Estimates from a network trained on simulations

We ran ML-r2SCAN on Ra4Mn3O10 (space group Cmce, no. 64) and found that its elastic modulus (E) is 124 GPa. We ran ML-r2SCAN on Al2Si2Ag2Ge3Pt3 (space group P4/mmm) and found that its elastic modulus (E) is 94 GPa. We ran ML-r2SCAN on Na2Mg5Ga3 (space group I4/mmm, no. 139) and found that its elastic modulus (E) is 47 GPa. When MgRh2O4 (space group Fd-3m, no. 227) is calculated with ML-r2SCAN, the elastic modulus (E) is 153 GPa. We ran ML-r2SCAN on Ba2AgPd3Ge4 (space group P-4m2, no. 115) and found that its elastic modulus (E) is 77 GPa. When ZnVSn2 (space group P4/nmm, no. 129) is calculated with ML-r2SCAN, the elastic modulus (E) is 91 GPa. We ran ML-r2SCAN on Ag3SnF7 (space group Cm, no. 8) and found that its elastic modulus (E) is 25 GPa. When TiAl8C7 (space group R-3m, no. 166) is calculated with ML-r2SCAN+rVV10, the elastic modulus (E) is 319 GPa. We ran ML-r2SCAN+rVV10 on Cu2TeSe3 (space group Cc) and found that its elastic modulus (E) is 49 GPa. We ran ML-r2SCAN on Sc3Ti2Ru (space group P4/mmm, no. 123) and found that its elastic modulus (E) is 116 GPa. We ran ML-r2SCAN on LaSm3Si3BiPt7 (space group Fm-3m, no. 225) and found that its elastic modulus (E) is 97 GPa. When NbVO5 (space group I-4, no. 82) is calculated with ML-r2SCAN, the elastic modulus (E) is 96 GPa. When Ti8PdAg3 (space group P4/mmm, no. 123) is calculated with ML-r2SCAN, the elastic modulus (E) is 139 GPa. We ran ML-r2SCAN+rVV10 on GeSiS (space group R-3m, no. 166) and found that its elastic modulus (E) is 65 GPa. When Sc3RuB7 (space group Cmcm, no. 63) is calculated with ML-r2SCAN, the elastic modulus (E) is 436 GPa. We ran ML-r2SCAN on Zr14Cu3Ag3 (space group P63/m) and found that its elastic modulus (E) is 96 GPa.